Estimated by a model fitted to DFT

cubic CoAl(111)/orthorhombic Li2PdO2(011) interface by ML-estimated r²SCAN+rVV10 (remark: this method failed a lab check: work of separation) => separation work 1.56 J m⁻²
cubic LiZn(111)/orthorhombic PdGe(011) interface by ML-estimated r²SCAN+rVV10 => separation work 1.89 J m⁻²
Fd-3m HfW2(100) on Cmcm ScGe(111) by ML-estimated r²SCAN+rVV10 => separation work 3.85 J m⁻²
P63/mmc Tm(10-10) on P42/mnm MoO2(100) by ML-estimated r²SCAN+rVV10 => separation work 4.22 J m⁻²
hexagonal Be(10-11)/body-centered cubic Ta(110) interface by ML-estimated r²SCAN+rVV10 => separation work 4.27 J m⁻²
P42/mnm TiO2(100) on P3121 BeF2(10-10) by ML-estimated r²SCAN+rVV10 => separation work 1.46 J m⁻²
P-3m1 CaCd2Sb2(0001) on R-3m RbHoS2(10-14) by ML-estimated r²SCAN+rVV10 => separation work 0.68 J m⁻²
Fm-3m K2PdCl6(111) on Pnma CaH2(001) by ML-estimated r²SCAN+rVV10 => separation work 0.85 J m⁻²